According to ML-r²SCAN, the (110) surface of Pd8Ga2Ge (C2/m) has a surface energy of 1.4 J/m2. At the ML-r²SCAN level, the (001) surface of Mg3Au5 (P4/mmm) shows a surface energy of 1.0 J/m2. At the ML-r²SCAN level, a (011)-oriented CaIn2O4 surface (Pnma) shows a surface energy of 1.4 J/m2. According to ML-r2SCAN+U, the (001) surface of La4V2Fe4Mo3O20 (P21/c) has a surface energy of 1.3 J/m2. According to ML-r²SCAN, a (310)-oriented BeCr2N3 surface (Cmc2_1) has a surface energy of 1.7 J/m2. According to ML-r2SCAN+rVV10, a (10-1)-oriented La6Se5S surface (C2/m) has a surface energy of 0.7 J/m2. At the ML-r²SCAN level, a (011)-oriented PbMg18Hg17S36 surface (C2) shows a surface energy of 0.4 J/m2. According to ML-r²SCAN, a (10-13)-oriented ZrTa3N2 surface (P-3m1) has a surface energy of 2.3 J/m2.